Machine-learning estimates, not calculations

## Pm$\bar{3}$m Pd$_{3}$Sn(111)/P6$_{3}$/mmc ScAl$_{3}$C$_{3}$(0001)
estimated r2SCAN+rVV10 results
remark: this method failed a lab check: work of separation
work of interfacial separation: 1.91 J/m2

## P6$_{3}$/mmc Zr$_{3}$Al$_{3}$C$_{5}$(0001)/P6$_{3}$/m Nb$_{3}$Se$_{4}$(11$\bar{2}$0)
estimated r2SCAN+rVV10 results
work of interfacial separation: 1.26 J/m2